Formula  Space group  Case  Theory  Remark  Transition level above valence band (+1/0) [eV]
ScAlN2  Pmc21  Fe on Sc's site  ML-HSE06 hybrid DFT  further charges may be stable  0.4